Machine-learning estimates, not calculations

surrogate r²SCAN+rVV10 gives a HfSe2(0001)/B(10-11) junction a work of separation of 1.1 J/m².
surrogate r²SCAN+rVV10 gives a PdGa(110)/Cu3TaTe4(110) junction (remark: this method failed a lab check: work of separation) a work of separation of 1.2 J/m².
surrogate r²SCAN+rVV10 predicts that a Zr2Si(001)/KAs(001) junction (remark: this method failed a lab check: work of separation) has a work of separation of 2.2 J/m².
surrogate r²SCAN+rVV10 predicts that a ZrPtGe(001)/SnO(001) junction (remark: this method failed a lab check: work of separation) has a work of separation of 1.2 J/m².
surrogate r²SCAN+rVV10 gives a TaSe3(001)/tetragonal ZrO2(101) junction (remark: this method failed a lab check: work of separation) a work of separation of 0.3 J/m².
surrogate r²SCAN+rVV10 predicts that P63/mmc NiSb(10-10) on R-3m Sb(0001) has a work of separation of 0.5 J/m².
surrogate r²SCAN+rVV10 predicts that Cmcm CaAg(111) on Pm-3m SrMg(100) has a work of separation of 1.3 J/m².
surrogate r²SCAN+rVV10 gives a CoGa3(111)/GeSe(100) junction (remark: this method failed a lab check: work of separation) a work of separation of 0.9 J/m².